Machine-learned estimates follow: all values approximate what the named method would give, and none is a calculation or measurement. Some random noise has been added.

Within estimated DFT (r2SCAN), the bulk-to-interface transfer energy (dopant energy at the best interface site minus that in the semiconductor) for Sn on the Si sublattice at the buried interface of ScIr-covered Si (110) (remark: an idealized interface) comes to -0.5 eV.
Estimated hybrid DFT (HSE06) puts the defect-pair binding energy (all species neutral, positive for attraction) for ML MoSe2 with substitutional Te on the Se site sitting right next to an added Ni atom on top of the layer at 0.2 eV.
Q: What is the estimated DFT (r2SCAN) relaxed work of adhesion for the Pd (001)/InTaO4 (-111) stack with 9.8e14 atoms/cm² of Cl between the layers (remark: not checked against measurements)? A: 0.00 J m-2.
Estimated hybrid DFT (HSE06) predicts the binding energy (positive = bound) for neutral defects for an indium–carbon defect pair (In_Si–Cᵢ) in diamond cubic elemental silicon to be 0.9 eV.
[estimated hybrid DFT (HSE06)] The capture energy (drop in energy on adding one neutral interstitial to the neutral cluster) for a cluster of three Al substituted next to a vacancy in diamond-cubic Ge (Fd-3m) with interstitial Cu attached is 2.5 eV.
With estimated hybrid DFT (HSE06), the binding energy Eb for neutral pair from neutral constituents (> 0 is attractive) for Au on Si's site next to interstitial vanadium in ZrSiO4 (I41/amd) is about 6.5 eV.
